Surrogate-model predictions for real and hypothetical materials (not simulated directly).

Crystal & Method & Remark & Young modulus [GPa] \\
\hline
amorphous Hf29S71 & ML-r2SCAN+rVV10 & a learned potential made the glass & 48.1 \\